A fitted model's guesses.

According to ML-r2SCAN, SnAlAu6 (space group C2/m) has an absorption of a small sphere in water (400 to 700 nm) of 16.1 μm²/μm³.
At the ML-r2SCAN+rVV10 level, SrPd3Bi3 (space group P63/m) shows an absorption of a small sphere in water (400 to 700 nm) of 20.1 μm²/μm³.
At the ML-r2SCAN level, Ru4ZrLa5 (space group P4/mmm) shows an absorption of a small sphere in water (400 to 700 nm) of 13.7 μm²/μm³.
At the ML-r2SCAN+rVV10 level, La5PbS6 (space group C2/m) shows an absorption of a small sphere in water (400 to 700 nm) of 20.8 μm²/μm³.
At the ML-r2SCAN level, PdYP (space group P6_3/mmc) shows an absorption of a small sphere in water (400 to 700 nm) of 16.0 μm²/μm³.
At the ML-r2SCAN level, Cu3AuH (space group Pm-3m) shows an absorption of a small sphere in water (400 to 700 nm) of 25.8 μm²/μm³.
According to ML-r2SCAN, Mn5Ge (space group Cmmm) has an absorption of a small sphere in water (400 to 700 nm) of 14.4 μm²/μm³.
At the ML-r2SCAN level, FeInCu2Ru2Zr2 (space group P-4m2) shows an absorption of a small sphere in water (400 to 700 nm) of 11.9 μm²/μm³.
According to ML-r2SCAN, Ag12TiAl6 (space group R-3) has an absorption of a small sphere in water (400 to 700 nm) of 14.1 μm²/μm³.
At the ML-r2SCAN level, Ca3Ag5Ga6 (space group Immm) shows an absorption of a small sphere in water (400 to 700 nm) of 18.0 μm²/μm³.
At the ML-r2SCAN level, WF (space group P6_3/mmc) shows an absorption of a small sphere in water (400 to 700 nm) of 12.7 μm²/μm³.
According to ML-r2SCAN, Cd4VMnSi7As3 (space group Amm2) has an absorption of a small sphere in water (400 to 700 nm) of 8.75 μm²/μm³.
At the ML-r2SCAN level, NdMgHg4 (space group F-43m) shows an absorption of a small sphere in water (400 to 700 nm) of 14.4 μm²/μm³.
At the ML-r2SCAN level, IrLiH (space group P4/mmm) shows an absorption of a small sphere in water (400 to 700 nm) of 24.4 μm²/μm³.
At the ML-r2SCAN level, Ga4Rh5V (space group P4/mmm) shows an absorption of a small sphere in water (400 to 700 nm) of 13.6 μm²/μm³.
At the ML-r2SCAN level, Rh4CaSb2 (space group P4_2/mnm) shows an absorption of a small sphere in water (400 to 700 nm) of 17.6 μm²/μm³.
At the ML-r2SCAN level, Pd2CuAu4 (space group I4/mmm) shows an absorption of a small sphere in water (400 to 700 nm) of 22.6 μm²/μm³.
At the ML-r2SCAN level, AuMn4C3 (space group P6_3/mmc) shows an absorption of a small sphere in water (400 to 700 nm) of 15.2 μm²/μm³.
At the ML-r2SCAN level, CuRuNiNb (space group Pmmm) shows an absorption of a small sphere in water (400 to 700 nm) of 7.32 μm²/μm³.
At the ML-r2SCAN level, Al3IrMg4 (space group P4/mmm) shows an absorption of a small sphere in water (400 to 700 nm) of 11.9 μm²/μm³.
According to ML-r2SCAN, Sc3Ta8Ga4Ge10 (space group P4/mbm) has an absorption of a small sphere in water (400 to 700 nm) of 10.7 μm²/μm³.
According to ML-r2SCAN, Sn2CuAg (space group P-3m1) has an absorption of a small sphere in water (400 to 700 nm) of 10.7 μm²/μm³.
At the ML-r2SCAN level, HfTiAs (space group I4/mmm) shows an absorption of a small sphere in water (400 to 700 nm) of 15.7 μm²/μm³.
According to ML-r2SCAN+rVV10, InRuBaP (space group P4/nmm) has an absorption of a small sphere in water (400 to 700 nm) of 25.0 μm²/μm³.
At the ML-r2SCAN level, Zn6Nb3TiMgHf (space group P-1) shows an absorption of a small sphere in water (400 to 700 nm) of 13.3 μm²/μm³.
At the ML-r2SCAN level, BaPd4Si2 (space group P42/mnm) shows an absorption of a small sphere in water (400 to 700 nm) of 21.8 μm²/μm³.
At the ML-r2SCAN level, Al3CoV3Ge2 (space group P-62m) shows an absorption of a small sphere in water (400 to 700 nm) of 11.3 μm²/μm³.
According to ML-r2SCAN, Al13Ca2Ge9B10 (space group Pbam) has an absorption of a small sphere in water (400 to 700 nm) of 8.76 μm²/μm³.
At the ML-r2SCAN level, Zr6BBi2 (space group P-62m) shows an absorption of a small sphere in water (400 to 700 nm) of 14.3 μm²/μm³.
According to ML-r2SCAN, Ga4In8Ca (space group I4/mmm) has an absorption of a small sphere in water (400 to 700 nm) of 5.53 μm²/μm³.
According to ML-r2SCAN, CrHf4N4 (space group I4/m) has an absorption of a small sphere in water (400 to 700 nm) of 17.7 μm²/μm³.
At the ML-r2SCAN level, Cu5Ge2 (space group R-3m) shows an absorption of a small sphere in water (400 to 700 nm) of 25.2 μm²/μm³.